Surrogate-model predictions

Formula & Theory & Remark & Work of separation [J/m²] \\
\hline
Cr3C2 (001) covered by Pd7Se2 (10-1) & ML-predicted r²SCAN+rVV10 & - & 3.67 \\
Ba2OTe (001) covered by ThGe (100) & ML-predicted r²SCAN+rVV10 & this method failed a lab check: work of separation & 0.52 \\
NiGe (001) covered by Nb2Se3 (10-1) & ML-predicted r²SCAN+rVV10 & - & 0.92 \\
WSe2 (0001) covered by SmRh (111) & ML-predicted r²SCAN+rVV10 & this method failed a lab check: work of separation & 1.16 \\
AlF3 (0001) covered by Cr2O3 (0001) & ML-predicted r²SCAN+rVV10 & - & 0.99 \\
Ca (001)/thortveitite-type Sc2Si2O7 (110) & ML-predicted r²SCAN+rVV10 & this method failed a lab check: a work of adhesion's change between two substrates & 0.97 \\
Sb (0001)/C-terminated antiperovskite-type Ti3AlC (001) & ML-predicted r²SCAN+rVV10 & this method has passed no lab check, and failed one on pairs that react & 1.2 \\
Cs2PtC2 (11-20) covered by TbZn (110) & ML-predicted r²SCAN+rVV10 & this method failed a lab check: work of separation & 1.22 \\
V3Sb (110) covered by HfRu (110) & ML-predicted r²SCAN+rVV10 & - & 4.46 \\
MgS (100) covered by TbHg (111) & ML-predicted r²SCAN+rVV10 & this method failed a lab check: work of separation & 1.01 \\
BaSnF6 (11-20) covered by NbAs (101) & ML-predicted r²SCAN+rVV10 & this method failed a lab check: work of separation & 0.51 \\
P42/mnm CrO2(100) on Fm-3m TiN(100) & ML-predicted r²SCAN+rVV10 & - & 2.97 \\
Ti2Se (010) covered by Pd2B (101) & ML-predicted r²SCAN+rVV10 & - & 2.85 \\
Pb (001)/Sr-terminated orthorhombic perovskite-type SrSnO3 (010) & ML-predicted r²SCAN+rVV10 & this method failed a lab check: a work of adhesion's change between two substrates & 0.48 \\
Pmmn Cu3Sn(001) on Pnma PdSi(011) & ML-predicted r²SCAN+rVV10 & - & 1.98 \\
Cmcm TiSi2(010) on P-3m1 TiSe2(0001) & ML-predicted r²SCAN+rVV10 & - & 1.53 \\
CuAu (101) covered by Ni3N (11-21) & ML-predicted r²SCAN+rVV10 & - & 3.09 \\
SrCN2 (01-12) covered by Ti (10-11) & ML-predicted r²SCAN+rVV10 & this method failed a lab check: work of separation & 1.32 \\
MgPdF6 (0001) covered by ZnGeO3 (0001) & ML-predicted r²SCAN+rVV10 & - & 1.24 \\
P21/c Co2Al9(001) on Im-3m Li(110) & ML-predicted r²SCAN+rVV10 & - & 1.89 \\
V3B4 (001) covered by TiSe2 (0001) & ML-predicted r²SCAN+rVV10 & - & 2.26 \\
CuS (0001) covered by TaP (103) & ML-predicted r²SCAN+rVV10 & - & 1.46 \\
Dy (10-11) covered by NbIr (100) & ML-predicted r²SCAN+rVV10 & - & 3.99 \\
PtGeSe (010) covered by SrMg (100) & ML-predicted r²SCAN+rVV10 & this method failed a lab check: work of separation & 2.04 \\